Within ML-r²SCAN, ordered Sc<sub>1.5</sub>Ga<sub>0.5</sub>N (No. 194) is found to have a room-temperature resistivity of 27.6 μΩ·cm.
Within ML-r2SCAN+rVV10 with HSE06 band edges, the tin(IV) fluoride (001) (I4/mmm)/Sb<sub>2</sub>Te<sub>2</sub>Se(0001) (R-3m) interface is found to have a band offset VBM(SnF<sub>4</sub>) − VBM(Sb<sub>2</sub>Te<sub>2</sub>Se) of -5.62 eV.
bilayer PbAs<sub>2</sub>S<sub>4</sub> was studied in ML-r2SCAN+rVV10 (remark: this method failed a lab check), where its interfacial work of separation equals 0.296 J/m^2.
Cu<sub>2</sub>Te<sub>2</sub>S (20-1) (No. 12) was studied in ML-r2SCAN+rVV10, where its work function equals 4.94 eV.
Sr<sub>4</sub>Mn<sub>3</sub>C<sub>5</sub> (No. 12) was studied in ML-r²SCAN, where its Drude plasma energy ħΩ_p equals 1.52 eV.
La<sub>5</sub>Y<sub>3</sub>Sc<sub>10</sub>N<sub>18</sub> (No. 12) was studied in ML-r²SCAN, where its electronic part of the relative permittivity at the r²SCAN level equals 10.1.
the silica(10-10) (P3<sub>2</sub>21)/lead titanate (210) (P4mm) interface was studied in ML-r2SCAN+rVV10 with HSE06 band edges, where its band offset VBM(SiO<sub>2</sub>) − VBM(PbTiO<sub>3</sub>) equals -2.19 eV.
Within ML-r2SCAN+rVV10, Eu<sub>2</sub>Gd<sub>4</sub>Ge<sub>4</sub>O<sub>17</sub> (10-10) (No. 159) is found to have an ionization potential (IP) of 5.70 eV.
Within ML-r²SCAN, crystalline MoZrNi2 on amorphous ZrO2 with 7 O/nm² between them (remark: a learned potential made the glass; this method failed a lab check) is found to have a Φ<sub>m</sub>,eff of 4.03 eV.
Within ML-r2SCAN with hybrid band edges, the 3C-SiC/a-Zr<sub>0.6</sub>Ga<sub>0.4</sub>O<sub>1.8</sub> interface (remark: a learned potential made the glass; this method failed a lab check) is found to have an electron injection barrier of 1.71 eV.
Within ML-r²SCAN, Th<sub>2</sub>AlNiS<sub>5</sub> (No. 4) is found to have an effective mass of electrons of 2.47 m_0.
Mo<sub>3</sub>Ir<sub>2</sub>Pt<sub>6</sub>W (No. 62) was studied in ML-r²SCAN, where its predicted E<sub>g</sub> equals 0.00 eV.
Within ML-PBEsol+U, FeWO<sub>4</sub> (No. 65) (remark: without LO-TO splitting) is found to have a highest optical phonon frequency at Γ of 834 1/cm.
Within ML-r2SCAN with HSE06 band edges, I on O's site in Na2O2 (P-62m) (remark: further charges may be stable) is found to have a donor level (+/0) above E<sub>v</sub> of 1.27 eV.
Within ML-r2SCAN+rVV10, the (001) surface of CdSn2SbAs (Imma) is found to have a surface energy γ of 0.53 J/m^2.
Ba migration by the vacancy mechanism in Ba3Al3NbSi2O14 (P321) (charge: 2, path: the easiest) was studied in ML-HSE06 on a learned potential's paths, where its migration energy barrier equals 1.65 eV.
Pb<sub>6</sub>CuO<sub>12</sub> (No. 148) was studied in ML-r²SCAN, where its predicted E<sub>g</sub> equals 0.00 eV.
β-Al1.25In0.5Ga0.25O3/β-AlInO3 on β-Al0.75Ga1.25O3(010) was studied in an ML model of a dielectric-dependent hybrid+SOC (remark: this method failed a lab check), where its band offset VBM(β-Al<sub>1.25</sub>In<sub>0.5</sub>Ga<sub>0.25</sub>O<sub>3</sub>) − VBM(β-AlInO<sub>3</sub>) equals -0.20 eV.
the Zn<sub>x</sub>Cd<sub>1−x</sub>Se (x = 0.6875)–Si<sub>1−x</sub>Ge<sub>x</sub> (x = 0.5) heterointerface, strained to Si (001) was studied in ML-HSE06+SOC (remark: this method failed a lab check), where its band offset CBM(Si<sub>0.5</sub>Ge<sub>0.5</sub>) − CBM(Zn<sub>0.6875</sub>Cd<sub>0.3125</sub>Se) equals 0.13 eV.
the In<sub>x</sub>Ga<sub>1−x</sub>Sb (x = 0.4375)–InAs<sub>1−x</sub>P<sub>x</sub> (x = 0.3125) heterointerface, strained to InP (001) was studied in ML-HSE06+SOC (remark: this method failed a lab check), where its band offset VBM(In<sub>0.4375</sub>Ga<sub>0.5625</sub>Sb) − VBM(InAs<sub>0.6875</sub>P<sub>0.3125</sub>) equals 1.03 eV.
Within ML-HSE06, F<sub>S</sub> in SrY<sub>2</sub>S<sub>4</sub> (No. 62) (remark: further charges may be stable) is found to have a donor level (+/0) above E<sub>v</sub> of 2.71 eV.
Within ML-HSE06, Li<sub>2</sub>Zn<sub>3</sub>Cu<sub>6</sub>P<sub>4</sub>O<sub>20</sub> (No. 5) is found to have an optical dielectric constant of 3.22.
a-Zn-Mg-Ge-O (cation ratio Zn:Mg:Ge = 60:24:16) was studied in ML-r²SCAN (remark: a learned potential made the glass), where its zero-frequency dielectric constant equals 11.1.
Cu<sub>3</sub>Nb<sub>2</sub>Si<sub>2</sub>O<sub>12</sub> (111) (No. 201) was studied in ML-r2SCAN+U, where its ionization potential (IP) equals 6.88 eV.
Within ML-r²SCAN, LaNdMgGa2S7 (P42) is found to have an effective mass of electrons of 0.71 m_0.
Within ML-r2SCAN+rVV10, Ba<sub>2</sub>SrAg<sub>3</sub>Sb<sub>4</sub> (No. 115) is found to have an elastic shear modulus of 23.5 GPa.
Within ML-r²SCAN, MgMn<sub>2</sub>SnHgSe<sub>2</sub>S<sub>3</sub> (No. 42) is found to have a m<sub>h</sub> of 1.08 m_0.
Hf<sub>7</sub>InTe<sub>2</sub>S<sub>12</sub> (No. 221) was studied in ML-HSE06, where its predicted E<sub>g</sub> equals 0.00 eV.
the sodium chloride (100) (Fm-3m)/magnesium tetraboride (101) (Pnma) interface was studied in ML-r2SCAN+rVV10 with HSE06 band edges, where its band offset VBM(NaCl) − VBM(MgB<sub>4</sub>) equals -5.06 eV.
Within ML-r²SCAN, TiTa<sub>3</sub> (No. 160) is found to have a room-temperature resistivity of 71 μΩ·cm.
Within ML-r2SCAN+rVV10, amorphous germanium-arsenic-phosphorus-selenium (5 at.% Ge, 9 at.% As, 16 at.% P and 70 at.% Se) (remark: a learned potential made the glass) is found to have a mass density ρ<sub>m</sub> of 4.02 g/cm³.
A dilute Pd solute in Cu (R-3m) was studied in ML-r2SCAN+rVV10, where its solution enthalpy referenced to the pure solute element equals -0.26 eV.